Approximate values: calculated results with some random noise added.

Applied to the complex formed by Sn-site Y and Sn-site In in alpha-SnO, approximate HSE06 hybrid DFT gives the binding energy (positive if they attract) (In_Sn(-1) + Y_Sn(+1) → In_Sn–Y_Sn(0)) as about 0.35 eV.
Note on C on P's site next to Mg on In's site in zinc-blende InP (F-43m): binding energy (positive if they attract) (C_P(-1) + Mg_In(-1) + h⁺ → C_P–Mg_In(-1)) with approximate HSE06 hybrid DFT is about -0.25 eV.
Approximate HSE06 hybrid DFT puts the partition energy (inside Al0.5Ga0.5As less inside GaAs) for interfacial As-site O in the Al0.5Ga0.5As/GaAs(001) heterostructure (1.56×10¹⁴ cm⁻²) at about -1.0 eV.
Approximate HSE06 hybrid DFT puts the transition level above valence band (+2/+1) for the complex formed by a native C interstitial and C-site S in 4H-SiC (remark: S_C–C_i(+2) is lower with its parts further apart) at 0.9 eV.
Approximate r2SCAN (VASP, on a learned potential's structure, coarse mesh) puts the segregation energy per defect for the vacancy-containing Mo Σ9(221) GB (host atom missing from the site with large free volume) at about -0.6 eV.
If you need the valence offset (film less substrate) for the tetragonal CuGaSe2(110)/cubic BP(110) interface, approximate r2SCAN+rVV10 with HSE06 band edges gives 0.1 eV.
According to approximate r2SCAN with HSE06 band edges, the electron barrier for AlP(001) with a TaV2 overlayer (remark: this method failed its lab check) equals about 1.3 eV.
Turning to a Σ27(552) grain boundary in W, second form, with F for its roomy atom, the approximate r2SCAN meta-GGA segregation energy per defect amounts to about -1.1 eV.
With exchange and correlation described by approximate r2SCAN+rVV10 with HSE06 band edges, the hole barrier from the lower sheet into the upper for Mo0.75W0.25Te2 on HfS2 (remark: unreliable, as it has next to no gap; this method failed a lab check: barrier for holes) is -1.28 eV.
The value we adopt for the approximate r2SCAN meta-GGA segregation energy (from the interior of Si) of Bi substituting for Ge or Si at the Si0.75Ge0.25/Si(110) heterointerface (0.6×10¹⁴ cm⁻²) (remark: the alloy is an ordered stand-in) is about 0.05 eV.
The table lists the approximate r2SCAN meta-GGA activation energy of diffusion for vacancy-assisted diffusion of substitutional Mo on Ta sites in bcc Ta as 4.38 eV.
Approximate HSE06 hybrid DFT predicts the shift of the band offsets (Si less Si0.75Ge0.25) for N substituting for Ge or Si at the Si/Si0.75Ge0.25(001) interface (1.66×10¹⁴ cm⁻²) (remark: another sort of site lies lower; the alloy is an ordered stand-in; a nearly equal site gives another shift) to be about -0.04 eV.
The approximate r2SCAN (VASP, relaxed) prediction for the segregation energy from the bulk of substitutional B on Si site 4 of plane 2, with 4 Si nearest neighbors, in sample 2 of an amorphous Pt0.50Si0.50 contact to Si is about 0.0 eV.
Going by approximate r2SCAN meta-GGA, the segregation energy (from the interior of Ge) for bismuth occupying the germanium site at the interface of GaAs grown on (110)-oriented germanium (1.46×10¹⁴ cm⁻²) should be 0.0 eV.
With the approximate HSE06 hybrid DFT functional, the binding energy (positive if they attract) (between neutral defects) for the complex formed by the H interstitial and a vacancy on the Hf sublattice in hafnon (HfSiO4) works out to 6.2 eV.
